Surrogate-model predictions

La2O3, Ag atom at an interstitial site with charge +2, hexagonal; surrogate r2SCAN; migration barrier: 1.12 eV
SiC, +1 state of vacancy-mediated In_C (V_C partner), 3C; ML-predicted r2SCAN; long-range migration barrier: 6.93 eV